Machine-learning estimates for real and hypothetical materials (not simulated directly):

Compound, Space group, Case, Theory, Remark, Result
tetragonal TiVMoRh, P4mm, -, ML-r2SCAN, -, energy of formation -0.4 eV per atom
glassy Ge34Te26Se36S4, -, -, ML-r2SCAN+rVV10, a learned potential made the glass, density 4.7 g/cm³
monoclinic MgTi2Ta3C6 (131), C2/m, -, ML-r2SCAN, -, adsorption energy of O by r2SCAN -0.1 eV
orthorhombic Ni3Ge, Pmmn, "neutral vacant germanium site, germanium-rich environment", ML-r2SCAN, -, defect formation energy 2.4 eV
monolayer InSe on Ir(100), -, -, ML-r2SCAN+rVV10, -, unrelaxed work of separation 2.0 J/m²
tetragonal Mg3Rh2F12 (211), P-421m, from the bulk band edges, ML-HSE06, -, ionization potential 8.9 eV
amorphous La0.9Tm0.1O1.5 gate dielectric on Si, -, -, ML-r2SCAN with hybrid band edges, a learned potential made the glass; this method failed a lab check; 4f levels left out, electron barrier 1.8 eV
tetragonal Bi4SbTe3 (101), I4/mmm, -, ML-r2SCAN+rVV10, -, work function 4.3 eV
Mg6NbO8, Pmma, -, ML-HSE06, -, electronic permittivity 3.4
interface between MoRh3 and GaSb (100), -, -, ML-r2SCAN, -, interface energy 0.4 J/m²
trigonal Ti2HgN, P-3m1, -, ML-r2SCANh, -, energy of formation -1.1 eV per atom
triclinic Y3CuO6, P-1, substitutional nitrogen on the oxygen site, ML-r2SCAN with HSE06 band edges, further charges may be stable, transition level above valence band (0/-1) 2.0 eV
tetragonal ScRuZn, I4mm, -, ML-r2SCAN, -, shear modulus 55 GPa
glassy Al0.79Zr0.21O1.442N0.109, -, -, ML-r2SCAN, a learned potential made the glass, static dielectric constant 12
amorphous Ge18Te69Sb13, -, -, ML-r2SCAN+rVV10, a learned potential made the glass, formation energy 0.1 eV/atom
tetragonal AgCu7In8S16 (101), I-4, -, ML-r2SCAN+rVV10, -, ionization potential 5.3 eV
monoclinic La6Bi9Se10, C2/m, -, ML-r2SCAN+rVV10, without LO-TO splitting, top optical phonon 189 cm⁻¹
glassy Te0.54Ta0.25Mg0.21O0.958N0.638, -, -, ML-r2SCAN, a learned potential made the glass, formation energy -1.5 eV/atom
amorphous In42Al32Sn26 oxide, -, -, ML-r2SCAN+rVV10, a learned potential made the glass, formation energy -2.2 eV/atom
VSbO5, Pnma, -, ML-r2SCAN, -, static permittivity 11
tetragonal Hf2CuBi3, P-4m2, -, ML-r2SCAN, -, predicted band gap 0.0 eV
hexagonal Ba4Ta2O9, P63/m, "oxygen diffusion via vacancies, ion charge: 2, path: the easiest", ML-r2SCAN on a learned potential's paths, -, migration barrier 0.7 eV
triclinic Ag3RhHfO5, P-1, -, ML-DD-RSH-CAM with spin-orbit coupling, -, predicted band gap 2.8 eV
Ba2TeS, R-3m, "(21-34) surface, from the bulk band edges", ML-r2SCAN+rVV10, -, ionization potential 4.5 eV
"Fm-3m BaO(100) on I-42d AgInS2(103), fit 2", -, -, ML-r2SCAN+rVV10, this method failed a lab check, work of separation 0.8 J/m²
glassy 41ZnO·32GeO2·18WO3·9SiO2, -, -, ML-r2SCAN+rVV10, a learned potential made the glass, formation energy -1.9 eV/atom
tetragonal K3Sc(PO4)2, I4mm, temp. 300 K, ML-r2SCAN+rVV10, -, isotopically pure lattice thermal conductivity 1.6 W/(m K)
InAl3Te6, P21, (001) surface, ML-r2SCAN+rVV10, -, ionization potential 5.5 eV
orthorhombic MgRu2O5, Cmcm, temp. 300 K, ML-r2SCAN+U, -, isotopically pure lattice thermal conductivity 12 W/(m K)
triclinic CaCdVO3Te, P1, "Te–V exchange defect, charge: 0", ML-r2SCAN, -, energy to exchange two nearby atoms 4.6 eV
rhombohedral Tl8NpS6, R-3, -, ML-r2SCAN and r2SCAN+rVV10, -, electronic permittivity 9
rhombohedral Ba3As2O8 (0001) covered by rhombohedral Bi (01-12), -, -, ML-r2SCAN+rVV10 with HSE06 band edges, this method failed a lab check, electron barrier 3.8 eV